A fitted model's guesses for possibly hypothetical materials (not simulated directly).

Formula & Space group & Theory & Resistivity ρ at 300 K [uOhm cm] \\
\hline
La6Rh3Au & Amm2 & ML-DFT (PBEsol) & 137 \\
BeN$_7$VZr$_3$ & P3m1 & ML-r2SCAN meta-GGA & 87 \\